Surrogate-model predictions

| compound | symmetry | case | method | result |
|---|---|---|---|---|
| monoclinic O$_{2}$Zr | - | Ca–Mo defect pair (CaZr–MoZr) | surrogate HSE | E$_{bind}$ ($\mathrm{Ca_{Zr}}^{2-}$ + $\mathrm{Mo_{Zr}}^{0}$ -> ($\mathrm{Ca_{Zr}}$–$\mathrm{Mo_{Zr}}$)$^{2-}$, positive if bound) 0.14 eV |
| polar orthorhombic HfO$_{2}$ | Pca2$_{1}$ | Lu–Sr defect pair (LuHf–SrHf) | surrogate HSE | E$_{bind}$ (neutral pair from neutral constituents, positive if bound) 0.54 eV |
| Ge | - | Se–Co defect pair ($\mathrm{Se_{Ge}}$–$\mathrm{Co_{i}}$) | ML-predicted HSE | E$_{bind}$ ($\mathrm{Se_{Ge}}^{2+}$ + $\mathrm{Co_{i}}^{+}$ + e⁻ -> ($\mathrm{Se_{Ge}}$–$\mathrm{Co_{i}}$)$^{2+}$, positive if bound) -0.29 eV |
| monoclinic GaInO$_{4}$Zn | P2/m | Si–vacancy defect pair (SiIn–VZn), alloy with ordered site occupancy | ML-predicted HSE | E$_{bind}$ ($\mathrm{Si_{In}}^{+}$ + $\mathrm{V_{Zn}}^{2-}$ -> ($\mathrm{Si_{In}}$–$\mathrm{V_{Zn}}$)$^{-}$, positive if bound) 0.94 eV |
| cubic diamond (C) | - | Mg–Cu defect pair ($\mathrm{Mg_{C}}$–$\mathrm{Cu_{i}}$) | surrogate HSE | E$_{bind}$ (neutral pair from neutral constituents, positive if bound) 4.75 eV |
| zinc-blende SiGe | F-43m | P on Si's site next to interstitial K, an ordered alloy | ML-predicted HSE | E$_{bind}$ ($\mathrm{P_{Si}}^{+}$ + $\mathrm{K_{i}}^{+}$ -> ($\mathrm{P_{Si}}$–$\mathrm{K_{i}}$)$^{2+}$, positive if bound) -0.34 eV |
| beta-Ga2O3 | C2/m | vacancy of O next to interstitial Co | ML-estimated HSE | E$_{bind}$ ($\mathrm{V_{O}}^{2+}$ + $\mathrm{Co_{i}}^{2+}$ -> ($\mathrm{V_{O}}$–$\mathrm{Co_{i}}$)$^{4+}$, positive if bound) -1.26 eV |
| wurtzite BeO | P6$_{3}$mc | N–Si defect pair (NO–SiBe) | ML-HSE | E$_{bind}$ (neutral pair from neutral constituents, positive if bound) 4.9 eV |